crystal, symmetry, case, theory, remark, Ec − ε(+/0) [eV]
Sr4In3Ga9As12S2N4, C2/c, interstitial As, ML-r2SCAN with HSE06 band edges, further charges may be stable, 0.61
ordered In0.5Al0.5As, "R3m, No. 160", point defect Ni_In, ML-r2SCAN with HSE06 band edges, further charges may be stable, 1.45
silver aluminum oxide, "R-3m, No. 166", point defect Li_i, ML-DD-RSH-CAM, further charges may be stable, 0.20
thallium dodecahydro-closo-dodecaborate, "Fm-3, No. 202", point defect V_H, ML-r2SCAN with HSE06 band edges, further charges may be stable, 2.66